Estimates, from a fitted model

# ML-estimated dielectric constant; ML-estimated fusion temperature [K]; ML-estimated thermal conductivity [W/(m K)]; ML-estimated volume per atom [Å³]
Ca2MgGe2O7 12.8 1600 2.4 13.6
CsSb(SeO4)2 9.6 930 1.8 17.0
HfTa2ZnO8 23.7 1900 2.3 11.5
SiZn2 (space group Fm-3m) 20.2 980 12 17.3
Hg0.933Sr2Co0.95Fe0.05O4.16 12.7 1500 2.1 15.1
ZrBr2.009I0.861 7.5 850 1.5 33
Na1.5Ag0.5MoO4 7.9 1000 1.4 14.0
Y2CaCuO6 14.3 2000 3.1 12.7
Ce0.8Bi0.2O1.9 26.0 2300 4.0 14.1
YbTiNbO6 27.2 2200 2.9 11.8
Fe2Be2SiO7 11.7 1600 7.3 9.7
Ag2InFeS4 (space group P-3m1) 10.3 1200 1.2 23
Rb2Zn2O3 9.6 1300 2.0 17.2
TiV6Cu7O24 10.4 1300 2.0 12.6
PbTi0.9Hf0.1O3 118 1400 2.0 13.0
KCO (space group R3m) 5.6 880 2.4 17.3
Cs2Si3GeS9 8.0 990 0.9 27
Cs3TlS2O8 10.4 960 0.71 19.4
La2O5Re 20.5 2200 3.1 14.7
Sc2NiS4 15.7 1700 2.6 18.9
TbTlBr3Cl 12.3 800 0.44 32
SrLaGa0.61Al0.39O4 20.6 1900 2.2 13.5
PbS0.25Se0.75 236 1300 1.4 28
DyFeTe3 21.7 1300 1.0 26